ScMoO4F [P21212] | ML-r2SCAN+U+rVV10 and HSE06 | total intensity of the IR-active modes: 6973 km/mol
monoclinic AlBCaO4 [P21, #4] | ML-DFT (r2SCAN) | total intensity of the IR-active modes: 5428 km/mol
Tl2S3 [Cm] | ML-r2SCAN+rVV10 and r2SCAN | total intensity of the IR-active modes: 1225 km/mol
orthorhombic AsMg11Sb9Sn2 [Immm, #71] | ML-r2SCAN+rVV10 and r2SCAN | total intensity of the IR-active modes: 8360 km/mol
ScPS3 [P-31m] | ML-PBEsol+U | total intensity of the IR-active modes: 2369 km/mol
orthorhombic C3Na3O9Y [Ama2, #40] | ML-DFT (r2SCAN) | total intensity of the IR-active modes: 10667 km/mol
orthorhombic Cu2NaS4Si [Pmn21, #31] | ML-DFT (r2SCAN) | total intensity of the IR-active modes: 2319 km/mol
monoclinic rubidium gallium telluride (RbGa3Te4) [P2/m, #10] | ML-r2SCAN+rVV10 and r2SCAN | total intensity of the IR-active modes: 962 km/mol
rhombohedral rubidium neodymium sulfide (RbNdS2) [R-3m, #166] | ML-r2SCAN+rVV10 and r2SCAN | total intensity of the IR-active modes: 1504 km/mol
monoclinic barium tungsten nitride (BaWN3) [P21/c, #14] | ML-DFT (r2SCAN) | total intensity of the IR-active modes: 7328 km/mol
cubic O16Si3Sn3Zn4 [P4332, #212] | ML-DFT (r2SCAN) | total intensity of the IR-active modes: 17289 km/mol
Cs4MgTe3O9 [R-3m] | ML-DFT (r2SCAN) | total intensity of the IR-active modes: 7440 km/mol
monoclinic BiCuF2LaO3 [P2, #3] | ML-r2SCAN+rVV10 and r2SCAN | total intensity of the IR-active modes: 5244 km/mol
SmGaO3 [Pm-3m] | ML-DFT (r2SCAN) | total intensity of the IR-active modes: 4448 km/mol
SnP10N2H8Br2 [C2/m] | ML-r2SCAN+rVV10 and r2SCAN | total intensity of the IR-active modes: 2859 km/mol
rhombohedral MgTiF6 (magnesium fluorotitanate) [R-3, #148] | ML-DFT (r2SCAN) | total intensity of the IR-active modes: 3725 km/mol
trigonal indium chromium oxide (In4Cr2O9) [P-3c1, #165] | ML-r2SCAN+U and HSE06 | total intensity of the IR-active modes: 11458 km/mol
monoclinic Ge2PSb3Zn2 [C2, #5] | ML-r2SCAN+rVV10 and r2SCAN | total intensity of the IR-active modes: 1088 km/mol
orthorhombic LaO6SbZr [Pna21, #33] | ML-DFT (r2SCAN) | total intensity of the IR-active modes: 9233 km/mol
trigonal Ga2K2O7Sb2 [P-3, #147] | ML-DFT (r2SCAN) | total intensity of the IR-active modes: 6416 km/mol
orthorhombic O8P2PbZr [Pnma, #62] | ML-DFT (r2SCAN) | total intensity of the IR-active modes: 12701 km/mol
triclinic AsNa2SbSe4 [P1, #1] | ML-r2SCAN+rVV10 and PBEsol+U | total intensity of the IR-active modes: 1538 km/mol
B6MoO12 [R-3] | ML-DFT (r2SCAN) | total intensity of the IR-active modes: 25817 km/mol
SrSe2O5 [Cm] | ML-r2SCAN+U and HSE06 | total intensity of the IR-active modes: 3629 km/mol